Compound & Space group & Method & Debye temperature of the mean phonon frequency [K] \\
\hline
cubic MoAlCr4S8 & No. 216 & ML-r²SCAN & 498 \\
trigonal Ca2Mg2Ga6Te3S10 & No. 164 & ML-r2SCAN+rVV10 & 384 \\
monoclinic V2NiO4 & No. 15 & ML-r2SCAN+U & 713 \\
orthorhombic Na2RhH5 & No. 62 & ML-r²SCAN & 1420 \\
AgMoIO6 & P6322 & ML-r²SCAN & 650 \\
Sb2OF4 & P21/m & ML-r2SCAN+rVV10 & 488 \\
TiCoRuW & F-43m & ML-r²SCAN & 350 \\
cubic LiAg3S2 & No. 227 & ML-r²SCAN & 284 \\
VO2 & P4/ncc & ML-r2SCAN+U & 787 \\
trigonal Sr4Zn5As8 & No. 147 & ML-r2SCAN+rVV10 & 260 \\
rhombohedral RuNiF6 & No. 148 & ML-r2SCAN+U & 586 \\
orthorhombic FeNb2 & No. 71 & ML-r²SCAN & 320 \\
tetragonal Ca3Ga2 & No. 127 & ML-r²SCAN & 248 \\
hexagonal ScAs & No. 187 & ML-r²SCAN & 357 \\
orthorhombic BaZnOS & No. 36 & ML-r²SCAN & 396 \\
rhombohedral YAg3S3 & No. 148 & ML-r²SCAN & 268 \\
hexagonal BeP2 & No. 194 & ML-r2SCAN+rVV10 & 720 \\
MgSc2ON2 & P21/m & ML-r²SCAN & 731 \\
orthorhombic In5Nb11O30 & No. 41 & ML-r2SCAN+U & 658 \\
tetragonal Sr6Y3HfGa8 & No. 129 & ML-r²SCAN & 217 \\
orthorhombic MnSc2O4 & No. 62 & ML-r2SCAN+U & 663 \\
hexagonal Sc6As7N & No. 194 & ML-r²SCAN & 381 \\
trigonal Ga2In4O9 & No. 165 & ML-r²SCAN & 655 \\
orthorhombic VGeO3 & No. 31 & ML-r2SCAN+U & 754 \\